Learned estimates of DFT results (not first-principles results)

ML-r2SCAN gives intermetallic Y₃Ag₂Au (P4/mmm) an interband ε2 (1 eV) of 22.
ML-r2SCAN+rVV10 predicts that intermetallic Na₇Cd₂ (P3̄m1) has a density of 2.4 g/cm³.
ML-r2SCAN+U shifted to the HSE06 gap predicts that Sn₃ClF₅ (P1̄) has a Abbe number of 18.
ML-r2SCAN+rVV10 gives the BaO(110)–Ni(111) interface (remark: this method failed a lab check) a contact angle of 118 degrees.
ML-r2SCAN+rVV10 predicts that Ba2ScBiO (P21/m) has a vibrational free energy (200 K) of -8 meV/atom.
ML-r2SCAN+U+rVV10 gives Li₂MoBr₆ (lithium molybdenum bromide) (Fm3̄m) an estimated gap slope with log volume of 1.2 eV.
ML-r2SCAN+rVV10 gives AlIn7Ga3Ag5Te13Se6 (I-42m) a widest phonon gap of 73 cm-1.
ML-r2SCAN+rVV10 gives CsYTe₂ (cesium yttrium telluride) (R3̄m) an estimated gap slope with log volume of 2.6 eV.
ML-r2SCAN+rVV10 predicts that a neutral Te vacancy in Sc2Te3 (R-3m) (Te-rich) has a change of net moment of 0.0 μB.
ML-r2SCAN gives a neutral aluminum vacancy (VAl) in intermetallic La₂Au₃Al (Fmmm) a change of the net moment by a vacancy of 0.00 μB.
ML-r2SCAN+rVV10 gives the baddeleyite-structured ZrO₂(001)–Li(110) interface a spacing of 1.2 Å.
ML-r2SCAN gives Au2PGa4 (R-3m) an elastic constant (C33) of 141 GPa.